At the ML-DFT-r2SCAN level, NaLiC12 (space group P6/mmm) shows a reflectivity (550 nm) of 46.6 %.